Si on Ga's site in ZnGaAsS in R3m was studied in ML-DD-RSH-CAM (remark: further charges may be stable), where its transition level ε(+/0) measured from the VBM equals 2.2 eV.
a C2/c yttrium oxyorthogermanate (20-1)/P6_3/mmc molybdenum diselenide (0001) stack, fit 2 was studied in ML-r2SCAN+rVV10 with HSE06 band edges, where its valence band discontinuity ΔEv (positive if higher in Y2GeO5) equals -2.1 eV.
Within ML-r²SCAN, Ra24InIr7O48 in P-1 is found to have a K0 of 81 GPa.
Within ML-r²SCAN, crystalline NbC on amorphous SiO2 (remark: a learned potential made the glass) is found to have an unrelaxed W_sep of 0.9 J m-2.